Ca2Au6Ti3 (R-3c)
functional: ML-r2SCAN meta-GGA
formation energy per atom: -0.61 eV atom⁻¹